Machine-learning estimates, not calculations

Compound & Theory & Remark & Result \\
\hline
cadmium telluride (100) (F-43m)/nickel oxide (100) (Fm-3m) & ML-predicted r²SCAN+rVV10 & - & work of separation (WoS) 0.6 J m⁻² \\
Cu3Sn (100) (Pmmn)/Pt3Si (11-1) (C2/m) & ML-predicted r²SCAN+rVV10 & - & work of separation (WoS) 3.1 J m⁻² \\
Pm-3m TmTl(111) on P-3m1 ZrTe2(0001) & ML-predicted r²SCAN+rVV10 & - & work of separation (WoS) 1.3 J m⁻² \\
YNi2 (110) (Fd-3m)/AlGaAs2 (100) (P-4m2) [zincblende (110)] & ML-predicted r²SCAN+rVV10 & this method failed a lab check: work of separation & work of separation (WoS) 2.5 J m⁻² \\
lithium peroxide (10-12) (P6_3/mmc)/Sr4P2O (001) (I4/mmm) & ML-predicted r²SCAN+rVV10 & - & work of separation (WoS) 1.3 J m⁻² \\
PdGa (100) (P2_13)/tin dioxide (100) (P4_2/mnm) & ML-predicted r²SCAN+rVV10 & this method failed a lab check: work of separation & work of separation (WoS) 1.3 J m⁻² \\
Fd-3m YRh2(111) on Cmcm TaB(111) & ML-predicted r²SCAN+rVV10 & - & work of separation (WoS) 3.8 J m⁻² \\
HoTl (100) (Pm-3m)/MgAg (100) (Pm-3m) & ML-predicted r²SCAN+rVV10 & - & work of separation (WoS) 2.2 J m⁻² \\
bismuth oxybromide (001) (P4/nmm)/Ho2O2Se (0001) (P-3m1) & ML-predicted r²SCAN+rVV10 & - & work of separation (WoS) 0.3 J m⁻² \\
iridium trifluoride (10-11) (R-3c)/gallium oxide (10-11) (R-3c) & ML-predicted r²SCAN+rVV10 & - & work of separation (WoS) 1.4 J m⁻² \\
gallium nitride (11−20)–iron (110) interface & ML-predicted r²SCAN+rVV10 & this method failed its lab check & interfacial cleavage energy 2.6 J m⁻² \\
P63/mmc WB2(0001) on Fm-3m LiCl(100) & ML-predicted r²SCAN+rVV10 & this method failed a lab check: work of separation & work of separation (WoS) 0.6 J m⁻² \\
hafnium pentatelluride (010) (Cmcm)/Th2N2Te (101) (I4/mmm) & ML-predicted r²SCAN+rVV10 & this method failed a lab check: work of separation & work of separation (WoS) 0.5 J m⁻² \\
hafnium dihydride (112) (I4/mmm)/TmIn3 (100) (Pm-3m) & ML-predicted r²SCAN+rVV10 & - & work of separation (WoS) 2.1 J m⁻² \\
HgIn (10-14) (R-3m)/VTc (100) (Pm-3m) & ML-predicted r²SCAN+rVV10 & - & work of separation (WoS) 3.1 J m⁻² \\
Ta-terminated tungsten carbide-structured tantalum nitride (10−11)–rhodium (111) interface & ML-predicted r²SCAN+rVV10 & this method has passed no lab check, and failed one on pairs that react & interfacial cleavage energy 5.2 J m⁻² \\